sodium hexafluorostannate (Na₂SnF₆) (space group P4₂/mnm)
functional: ML-r2SCAN
frequency of the strongest IR mode: 505 cm⁻¹

GeMn₆Sn (space group P4/mmm)
functional: ML-r2SCAN
bulk resistivity × electron mean free path: 18.6 ×10⁻¹⁶ Ω m²

MoO₇PSc (space group P1̄)
functional: ML-r2SCAN+rVV10
D_calc: 3.53 g/cc

Ca₄Ce₃NpP₈ (space group R3̄m)
functional: ML-r2SCAN shifted to the HSE06 gap
ordinary refractive index at 589 nm: 3.48

F₇LiXe (space group P2₁3)
functional: ML-r2SCAN
v_t: 1.75 km/s

NaO₇Sb₂Tb (space group P4/mmm)
functional: ML-r2SCAN shifted to the HSE06 gap
ordinary refractive index at 589 nm: 1.90

O₆SbSnV (space group P4₂nm)
functional: ML-HSE06
Δn: 0.114

AlCd₂LiP₄Si (space group P3̄1m)
functional: ML-r2SCAN+SOC
magnitude of the valence-band spin splitting: 0.00 meV

FeCrV2O8 (space group C2/m)
functional: ML-r2SCAN+U shifted to the HSE06 gap
ideal PCE at 0.5 μm absorber thickness (direct transitions only): 3.0 %

H₄N₂O₂PRb (space group P4₃2₁2)
functional: ML-r2SCAN
e⁻ polaron eff. mass: 0.93 m_0

ZnCrMoO6 (space group P42nm)
functional: ML-r2SCAN+U
vib. free energy (100 K): 68.0 meV atom⁻¹

Ba₈MoO₃₂Sr₇ (space group P1), vanadium dopant on a Ba site, in the growth that favours it most
functional: ML-r2SCAN with HSE06 band edges
remark: further charges may be stable
ΔE_f(q = +2) with the Fermi energy at the VBM: -1.05 eV